Every entry in this file is a machine-learned estimate of what the listed functional would return, not a calculated or measured result. Some random noise has been added.

In this work, the defect binding energy (pair and separate parts all uncharged, positive means bound) for a defect pair in monolayer molybdenum ditelluride with the B-on-Te substitution next to a single As atom replacing Mo at the ML-predicted DFT-HSE06 level is 0.9 eV.
In this work, the E_bind (> 0 is attractive) for neutral defects for a vacancy of As next to interstitial Pd in CuAu-I ordered InGaAs2 (P-4m2, an ordered alloy) at the ML-predicted DFT-HSE06 level is about 1.82 eV.
For reference, the ML-predicted DFT-HSE06 complex binding energy (positive if bound) for neutral defects for a pair made of zinc on the gallium site and fluorine at an interstitial site (Zn_Ga–Fᵢ) in cubic GaAs is 0.8 eV.
The table lists the ML-predicted DFT-HSE06 binding energy (positive if they attract) (between neutral defects) for the S interstitial complexed with a Te substitutional on O in cubic Sc2O3 (Ia-3, cubic) as 1.5 eV.
What does ML-predicted DFT-HSE06 give for the pairing energy (positive if bound) for neutral pair from neutral constituents of a beryllium-for-titanium substitution neighboring a phosphorus-for-oxygen substitution in anatase TiO2? 3.4 eV.
Based on ML-predicted DFT-HSE06, the binding energy (drop in energy from two distant neutral defects to one neutral pair) for one As atom in place of a host S atom and Si at a site normally held by W in adjacent positions in the monolayer tungsten disulfide lattice is estimated at 1.1 eV.
The ML-predicted DFT-HSE06 binding energy (positive if they attract) (between neutral defects) for the complex formed by a Mo interstitial and a Zr interstitial (Mo_i–Zr_i) in cubic ZnS is 2.5 eV.
